ML-r²SCAN predicts that tetragonal ZnCd4S5 [I-4] has an average lattice thermal conductivity κL at 300 K without isotope scattering (Boltzmann transport equation, r2SCAN) of 9.3 W/(m K).
ML-r²SCAN gives CaZn3(CO3)4 [R-3] (at 300 K) a lattice thermal conductivity κ_pure of isotopically pure material of 3.3 W/(m K).
ML-r2SCAN+U gives triclinic Ni2(HPO3)F2 [P-1] (temperature: 300 K) a lattice thermal conductivity κ_pure of isotopically pure material of 4.8 W/(m K).
ML-r2SCAN+rVV10 gives tetragonal LiAlSiTe4 [I-4] (temperature: 300) an average lattice thermal conductivity κL at 300 K without isotope scattering (Boltzmann transport equation, r2SCAN) of 3.6 W/(m K).
ML-r²SCAN gives tetragonal PrAsO3 [P4_32_12] (temperature: 300 K) a lattice thermal conductivity κ_pure of isotopically pure material of 3.20 W/(m K).
ML-r²SCAN predicts that rhombohedral Ca4NiO6 [R-3c] has an average lattice thermal conductivity κL at 300 K without isotope scattering (Boltzmann transport equation, r2SCAN) of 5.5 W/(m K).
ML-r²SCAN gives rhombohedral BaMnF6 [R-3m] (temperature: 300 K) a lattice thermal conductivity κ_pure of isotopically pure material of 2.02 W/(m K).
ML-r²SCAN predicts that monoclinic SrTi(PO4)2 [C2/m] (temperature: 300 K) has a lattice thermal conductivity κ_pure of isotopically pure material of 2.47 W/(m K).
ML-r²SCAN predicts that monoclinic AgZnAsS3 [Cc] (temperature: 300 K) has a lattice thermal conductivity κ_pure of isotopically pure material of 0.82 W/(m K).
ML-r²SCAN gives monoclinic Rb2Cr2TiSe6 [C2/m] an average lattice thermal conductivity κL at 300 K without isotope scattering (Boltzmann transport equation, r2SCAN) of 2.12 W/(m K).
ML-r²SCAN predicts that orthorhombic GdAs3O6 [Pnma] (temperature: 300) has an average lattice thermal conductivity κL at 300 K without isotope scattering (Boltzmann transport equation, r2SCAN) of 2.09 W/(m K).
ML-r2SCAN+U predicts that tetragonal Fe2TeRh2SeO12 [P-4m2] (temperature: 300 K) has a lattice thermal conductivity κ_pure of isotopically pure material of 13.0 W/(m K).